Approximate values: calculated results with some random noise added.

Estimated metastable (−2/−3) charge transition level below the CBM for V<sub>Hf</sub>–Zr<sub>Hf</sub> in polar orthorhombic HfO<sub>2</sub> (#29) (remark: Zr_Hf–v_Hf can rearrange into a lower defect) (approximate HSE): about 4.60 eV.
Applied to Sr<sub>Hf</sub>–Si<sub>Hf</sub> in ferroelectric orthorhombic HfO<sub>2</sub> (remark: some electrons of Si_Hf–Sr_Hf(-4) may be the host's own), approximate HSE gives the metastable (−3/−4) charge transition level below the CBM as about 1.10 eV.
Result for N<sub>O</sub>–Al<sub>Hf</sub> in monoclinic HfZrO<sub>4</sub> (#7, atomically ordered alloy), approximate HSE level, metastable (0/−1) charge transition level below the CBM: 2.9 eV.
For S on O's site next to Y on Hf's site in monoclinic HfO2 (P21/c) (remark: a level of S_O–Y_Hf may be missing), we find the approximate HSE metastable (+4/+3) charge transition level below the CBM to be 4.99 eV.
[approximate HSE] The metastable (+2/+1) charge transition level below the CBM for V<sub>In</sub>–N<sub>P</sub> in InP (remark: N_P–v_In(+1) can rearrange into a lower defect; the host may rearrange around N_P–v_In(+1); N_P–v_In can rearrange into a lower defect) is 1.5 eV.
For N<sub>O</sub>–In<sub>Sn</sub> in rutile SnO<sub>2</sub>, we find the approximate HSE metastable (+1/0) charge transition level below the CBM to be 0.82 eV.
If you need the metastable (−3/−4) charge transition level below the CBM for Y<sub>Hf</sub>–Ta<sub>Hf</sub> in monoclinic HfZrO<sub>4</sub> (#7, atomically ordered alloy) (remark: some electrons of Ta_Hf–Y_Hf(-4) may be the host's own), approximate HSE gives about 0.17 eV.
Property: metastable (−1/−2) charge transition level below the CBM; system: V<sub>Si</sub>–As<sub>Si</sub> in low quartz (SiO<sub>2</sub>) (remark: As_Si–v_Si(-1) has rearranged away from the named sites; the host may rearrange around As_Si–v_Si(-1)); approximate HSE value: about 2.98 eV.
System: Ge vacancy in α-quartz GeO2 (P3121) (remark: v_Ge can rearrange into a lower defect); functional: approximate HSE; metastable (−1/−2) charge transition level below the CBM: about 2.5 eV.
The approximate HSE result for the metastable (−2/−3) charge transition level below the CBM of V<sub>La</sub>–N<sub>O</sub> in rhombohedral perovskite LaAlO<sub>3</sub> is 3.4 eV.
The approximate HSE prediction for the metastable (+1/0) charge transition level below the CBM of N<sub>i</sub>–H<sub>i</sub> in monoclinic HfO<sub>2</sub> (remark: H_i–N_i can rearrange into a lower defect) is about 3.81 eV.
If you need the metastable (−1/−2) charge transition level below the CBM for C on B's site next to Mg on B's site in h-BN (P63/mmc) (remark: C_B–Mg_B(-2) has rearranged away from the named sites), approximate HSE gives 0.46 eV.
Density functional theory with approximate HSE puts the metastable (−1/−2) charge transition level below the CBM for V<sub>O</sub>–V<sub>O</sub> in zircon (ZrSiO<sub>4</sub>) at 0.26 eV.
The metastable (+1/0) charge transition level below the CBM obtained with approximate HSE for V<sub>In</sub>–Hf<sub>In</sub> in bixbyite In<sub>2</sub>O<sub>3</sub> (remark: the host may rearrange around Hf_In–v_In(+1)) is 0.4 eV.
Going by approximate HSE, the metastable (0/−1) charge transition level below the CBM for Al on Ga's site next to interstitial H in wurtzite GaN (P63mc) should be about 1.00 eV.
[approximate HSE] The metastable (+1/0) charge transition level below the CBM for Mg on Zr's site next to a vacancy of O in monoclinic ZrO2 (P21/c) is 4.79 eV.
For reference, the approximate HSE metastable (+2/+1) charge transition level below the CBM for H<sub>i</sub>–Ge<sub>Al</sub> in alpha-Al<sub>2</sub>O<sub>3</sub> (#167) is about 2.71 eV.
With exchange and correlation described by approximate HSE, the metastable (0/−1) charge transition level below the CBM for the O<sub>N</sub> defect in beta-Si<sub>3</sub>N<sub>4</sub> (remark: the host may rearrange around O_N(-1)) is 2.10 eV.
